# Surrogate-model predictions for real and hypothetical materials (not calculations)

[ML-r2SCAN+rVV10] CsTlSe in P4/nmm, (101) surface: E_vac − E_VBM = 3.27 eV
[ML-DFT-r2SCAN] Ba3Ti2S7(100) surface in I4/mmm, #139: E_vac − E_VBM = 4.86 eV